Neural-network predictions for real and hypothetical materials (not calculations).

With ML-r2SCAN, we obtain for the (11-1) surface of KFePt3O8 (Cm) a position of filled surface states above the valence band edge of 0.371 eV. Calculations on PuHF4 (Cmcm) with ML-r²SCAN+U shifted to the HSE06 gap yield a birefringence at 589 nm of 0.038. With ML-r2SCAN, we obtain for a neutral tellurium-site vacancy in Al2SiTe (I-42d) a vacancy-induced change in total magnetic moment of -0.001 Bohr magnetons. With ML-r²SCAN+rVV10, we obtain for Rb2Se (Pmn21) a DOS effective mass m_d* of the conduction band of 0.29 m_e. With ML-r2SCAN, we obtain for Zn3AgLi4 (R-3m) a R at λ = 633 nm of 91.6 %. Calculations on FeKGeO4 (P1) with ML-r²SCAN+U shifted to the HSE06 gap yield a zero-frequency electronic birefringence Δn(0) of 0.037. With ML-r2SCAN, we obtain for Zn8PdMg3 (R3m) a K/μ of 1.69. With ML-r2SCAN, we obtain for V3Ta2Si (P63/mmc) (remark: probably metallic, and in good metals electrons carry most of the heat) a κ_L,min of 1.02 W/(m·K).